These calculated values have been blurred a little, so none is exact.

In approximate r2SCAN+rVV10 with HSE06 band edges, the conduction band lineup (Bi$_{2}$Te$_{2}$Se measured from GaS) associated with a bilayer with Bi$_{2}$Te$_{2}$Se on top of gallium(II) sulfide is about -1.64 eV.
Approximate r2SCAN+rVV10 with HSE06 band edges puts the conduction band lineup (WSSe measured from MoO$_{3}$) for a bilayer with WSSe on top of molybdenum trioxide (remark: unreliable, as it has next to no gap) at 1.6 eV.
In the case of a bilayer with Bi$_{2}$Te$_{2}$Se on top of zirconium nitride bromide, the conduction band lineup (Bi$_{2}$Te$_{2}$Se measured from ZrNBr) from approximate r2SCAN+rVV10 with HSE06 band edges is about -0.62 eV.
For SiH on GaSe, the approximate r2SCAN+rVV10 with HSE06 band edges conduction band lineup (SiH measured from GaSe) is 0.4 eV.
Within the approximate r2SCAN+rVV10 with HSE06 band edges approximation, the conduction band lineup (MgPSe$_{3}$ measured from WSe$_{2}$) for a bilayer with MgPSe$_{3}$ on top of tungsten diselenide takes the value about -0.2 eV.
If you need the conduction band lineup (Mg(OH)$_{2}$ measured from MoSi$_{2}$N$_{4}$) for a bilayer with magnesium hydroxide on top of MoSi$_{2}$N$_{4}$, approximate r2SCAN+rVV10 with HSE06 band edges gives about 2.4 eV.
At the approximate r2SCAN+rVV10 with HSE06 band edges level, the conduction band lineup (Sb$_{2}$Te$_{3}$ measured from WSSe) for Sb2Te3 on WSSe is -1.05 eV.
If approximate r2SCAN+rVV10 with HSE06 band edges is used for a bilayer with platinum diselenide on top of BiClTe, the resulting conduction band lineup (PtSe$_{2}$ measured from BiClTe) is 0.5 eV.
